Estimates, from a fitted model

# ML-estimated Hill shear modulus [gigapascals]; ML-estimated Debye temperature [K]; ML-estimated heat of formation [eV/atom]
BeMg2H6 = 30.4 680 -0.18
Pt0.28Ag0.72 = 45.1 250 -0.02
Al0.8Co6.32N0.0176W0.8624 = 101 460 -0.10
AlLi3Sb2 = 27.5 320 -0.56
Eu2NaH3O = 26.5 310 -1.26
Ca2Sb2Zn = 24.6 260 -0.86
triclinic MoCoF6 [P-1, no. 2] = 22.8 310 -2.54
Cu2Ga0.01Ge0.99S3 = 30.5 330 -0.38